Surrogate-model predictions

cubic RhSi(100) deposited on orthorhombic SrZnO2(101) | ML-r²SCAN+rVV10 (remark: this method failed a lab check: work of separation) | work of separation: 1.3 J/m²
hexagonal Nb2GaC(0001) deposited on cubic Fe(110) | ML-r²SCAN+rVV10 | work of separation: 4.9 J/m²